Formula  Symmetry  System  Functional  Remark  Result
amorphous gallium-antimony-selenium (17 at.% Ga, 24 at.% Sb and 59 at.% Se)  -  -  ML-r2SCAN+rVV10  a learned potential made the glass  formation energy -0.36 eV atom⁻¹
Rh5CuZn4  P4/mmm  (100) surface  ML-DFT (r2SCAN)  -  E_ads(H) from r2SCAN -0.70 eV
PbO (100) on Si (100), coincidence cell 2  -  -  ML-r2SCAN+rVV10  this method failed a lab check  W_sep 0.44 J m⁻²
Mo3N20  I4_1/amd  -  ML-DFT (r2SCAN)  -  estimated energy gap 0.00 eV
amorphous Zr59Al31K10 oxide  -  -  ML-r2SCAN with HSE06's shift  a learned potential made the glass; this method failed a lab check  estimated Tauc gap 5.32 eV
Zr16B4C13S7(01-12)  P3m1  -  ML-DFT (r2SCAN)  -  surface energy γ 1.68 J m⁻²
Mo5Si4  P4_12_12  -  ML-r2SCAN, quasi-harmonic to first order  -  average linear CTE at room temperature (r2SCAN) 6.9 10⁻⁶/K
Fm-3m TiN(100) on P-3m1 CaZn2As2(0001)  -  -  ML-r2SCAN+rVV10 with HSE06 band edges  this method failed a lab check  n-type Schottky barrier 0.52 eV